Estimates, from a fitted model

# ML-estimated band gap E_g [eV]; ML-estimated Debye temperature [K]; ML-estimated shear modulus [GPa]; ML-estimated bulk modulus [gigapascals]
Al$_2$P$_4$Sr$_3$ is 1.98, 330, 33, 56
NaLaSi$_{0.41}$Ge$_{0.59}$S$_4$ is 3.42, 260, 19, 37.0
LaYO4 is 4.67, 440, 63, 146
Cu$_{1.995}$Ag$_{0.105}$Zn$_{1.03}$Ge$_{0.42}$Si$_{0.54}$Se$_4$ is 1.69, 260, 28, 69
GeLi$_4$Se$_5$ is 2.14, 230, 12, 29.9
Sn$_{0.66}$Al$_{0.34}$O$_2$ is 4.27, 630, 110, 218
GaAs$_{0.98}$Ni$_{0.02}$ is 1.33, 340, 45, 73
BiF$_4$Rb is 4.81, 230, 19, 37.0
Br$_3$Sb$_2$Zn$_4$ is 2.00, 190, 15, 29.3
ScNi$_{0.9}$Pt$_{0.1}$Sb is 0.25, 390, 62, 110
CdO$_7$P$_2$Sr is 5.28, 400, 36, 70
FeP$_6$Pd is 0.33, 530, 90, 136
Ag$_2$O$_4$SiSr is 2.54, 290, 27, 95
Cs0.25Rb0.75Cl is 8.10, 160, 8.0, 16.8
monoclinic Bi$_2$Cl$_8$Hg$_3$Se$_2$ (C2/m, #12) is 3.07, 130, 10, 24.7
InAs$_{0.99}$N$_{0.01}$ is 0.34, 240, 29, 59
Cr$_{11}$Si$_{19}$ is 0.42, 790, 150, 170
tetragonal Ge$_{0.8}$Sn$_{0.2}$O$_2$ (P4$_2$/mnm, #136) is 4.30, 690, 130, 238
Al$_6$GeS$_{16}$Sr$_4$Tl$_2$ is 3.55, 270, 21, 37.9
As0.72Si0.28 is 0.98, 270, 25, 39.8
Ba$_{1.94}$Ca$_{0.06}$NiWO$_6$ is 3.21, 410, 77, 147
orthorhombic CsMgSb (Pnma, #62) is 1.06, 180, 13, 19.4
Sm6NiGe1.01Sn0.99S14 is 1.84, 280, 30, 67
Ba0.92Cd0.08Cu2SiSe4 is 2.50, 240, 24, 56
cubic Na$_2$O$_{0.4}$Se$_{0.6}$ (Fm$\bar{3}$m, #225) is 2.22, 330, 20, 32.8
B0.3Al0.7As is 1.83, 420, 53, 88
KLuSe$_2$ is 3.28, 230, 26, 42.0
SiZn$_2$ is 0.90, 410, 51, 77
BeSi$_{0.8}$Ge$_{0.2}$P$_2$ is 1.90, 620, 69, 101
Y$_{0.15}$Nd$_{1.85}$Se$_3$ is 1.75, 240, 33, 73
Na2Ce3Zn2Cd9P11 is 0.94, 270, 30, 59
In$_{0.2}$Ga$_{0.81}$As$_{0.8}$P$_{0.19}$ is 1.49, 320, 42, 73